Surrogate-model predictions

{"compound": "K₂Se(110) with a Nb₃Sn(110) overlayer", "method": "estimated r²SCAN+rVV10", "remark": "this method failed a lab check: work of separation", "work of separation (WoS) [J m-2]": 1.28}